Machine-learning estimates, not calculations

According to ML-predicted r²SCAN, diffusion of interstitial indium in silicon carbide in P63mc (4H, singly positive) has a migration barrier of 2.21 eV.